Estimates for ideal, clean interfaces

We ran ML-estimated r2SCAN+rVV10 on I4/mcm CoSn2(101) on P63/mmc Ti2AlN(0001) and found that its ideal work of separation (W_sep) is 3.66 J m⁻².
When Pm-3m MgAg(110) on Fm-3m PbSe(100) is calculated with ML-estimated r2SCAN+rVV10 (remark: this method failed a lab check: work of separation), the ideal work of separation (W_sep) is 0.96 J m⁻².
We ran ML-estimated r2SCAN+rVV10 on the hexagonal Co(0001)/cubic Pd₁₃Te₃(111) interface and found that its ideal work of separation (W_sep) is 2.9 J m⁻².
When the monoclinic As₂Se₃(010)/cubic NaBr(100) interface is calculated with ML-estimated r2SCAN+rVV10, the ideal work of separation (W_sep) is 0.25 J m⁻².
We ran ML-estimated r2SCAN+rVV10 on the cubic ScPt₃(100)/cubic ZrRu(111) interface and found that its ideal work of separation (W_sep) is 4.27 J m⁻².
We ran ML-estimated r2SCAN+rVV10 on the orthorhombic Fe₃Al₂Si₄(010)/tetragonal W₅Si₃(101) interface and found that its ideal work of separation (W_sep) is 3.83 J m⁻².
When Pm-3m VIr3(110) on Pm-3m ScRh3(110) is calculated with ML-estimated r2SCAN+rVV10, the ideal work of separation (W_sep) is 6.45 J m⁻².
When the cubic HfW₂(111)/rhombohedral B₆O(0001) interface is calculated with ML-estimated r2SCAN+rVV10 (remark: this method failed a lab check: work of separation), the ideal work of separation (W_sep) is 5.56 J m⁻².
When the hexagonal ScTe(101̄0)/cubic Ac(111) interface is calculated with ML-estimated r2SCAN+rVV10, the ideal work of separation (W_sep) is 1.04 J m⁻².
We ran ML-estimated r2SCAN+rVV10 on R-3m Bi3Se4(0001) on Fm-3m Cu(100) and found that its ideal work of separation (W_sep) is 1.67 J m⁻².
When the orthorhombic RbO(001)/tetragonal AuBr(001) interface is calculated with ML-estimated r2SCAN+rVV10, the ideal work of separation (W_sep) is 0.36 J m⁻².
We ran ML-estimated r2SCAN+rVV10 on R-3c Cr2O3(01-12) on C2/c SnNb2O6(100) and found that its ideal work of separation (W_sep) is 0.82 J m⁻².
When C2/m TaTe2(20-1) on Pnma TiSi(210) is calculated with ML-estimated r2SCAN+rVV10, the ideal work of separation (W_sep) is 0.76 J m⁻².
When the hexagonal Ta₂GaC(0001)/hexagonal Y₅Ge₃(0001) interface is calculated with ML-estimated r2SCAN+rVV10, the ideal work of separation (W_sep) is 3.33 J m⁻².
When the tetragonal TiAlN₂(001) [rock salt (100)]/cubic NaBr(100) interface is calculated with ML-estimated r2SCAN+rVV10 (remark: this method failed a lab check: work of separation), the ideal work of separation (W_sep) is 0.64 J m⁻².
When a film of Pt(001) on TiN(110) is calculated with ML-estimated r2SCAN+rVV10 (remark: this method has passed no lab check, and failed one on pairs that react), the separation work is 3.82 J m⁻².